Task: estimate the ML-HSE06 with spin–orbit coupling result for the Cd0.25Mg0.75S0.5625Te0.4375/AlAs1−xSbx (x = 0.5) interface, (001) orientation, at the in-plane lattice constant of GaSb (remark: this method failed a lab check).
Answer: electron barrier from the first layer into the second 0.1 eV

Q: What does ML-r²SCAN with HSE06 band edges give for Si(110) covered by La2Sb (remark: this method failed a lab check)?
A: The electron barrier is 0.4 eV.

Q: What does ML-r2SCAN give for Be2YbK2F8 (R-3m, #166)?
A: The static dielectric constant is 8.

Q: What does ML-r²SCAN+U give for NCl4FeW2O8 (Pnma, #62)?
A: The hole mass is 6 m_e.

Task: estimate the ML-r²SCAN+rVV10 result for Cr2AlC(10-10) deposited on Ca3VN3(001) (remark: this method failed a lab check).
Answer: work of separation 1.5 J/m²

Task: estimate the ML-r²SCAN+rVV10 result for Re(0001) on C-ended Ti3AlC(001) (antiperovskite structure) (remark: this method failed a lab check).
Answer: work of separation 4.4 J/m²

Q: What does an ML model of a dielectric-dependent hybrid with spin–orbit coupling give for β-Ga2O3/β-Al0.75In0.5Ga0.75O3 on β-Al0.75Ga1.25O3(010) (remark: this method failed a lab check)?
A: The hole barrier from the first layer into the second is -0.1 eV.

Q: What does ML-r²SCAN+rVV10 give for monolayer antimonene on AuIn2(111)?
A: The unrelaxed work of separation is 0.6 J/m².

Task: estimate the ML-r2SCAN result for Rh2Pt7Pd6Al2MnTa2 (P-62m, #189).
Answer: plasma frequency 2.9 eV

Q: What does ML-HSE06 give for Y2LaRbAs2S10 (R3m, #160)?
A: The electronic permittivity is 4.6.

Task: estimate the ML-r²SCAN+rVV10 result for AuCd2NaS4 (Cmmm, #65) (remark: without LO-TO splitting).
Answer: highest zone-center phonon 319 cm⁻¹

Q: What does ML-r2SCAN give for TlLiNaKF6 (P21, #4)?
A: The electronic permittivity by r2SCAN is 2.2.